Properties predicted by machine learning for materials that may not exist (not first-principles results).

| Formula | Symmetry | System | Method | Remark | (0/-1) thermodynamic transition level above the valence band edge [eV] |
|---|---|---|---|---|---|
| BAlP2 | I-42d | Si on P's site | ML-HSE06 hybrid DFT | further charges may be stable | 0.60 |
| Sr2Zr3O8 | C2/m, monoclinic | N substituting for O | ML-HSE06 hybrid DFT | further charges may be stable | 1.99 |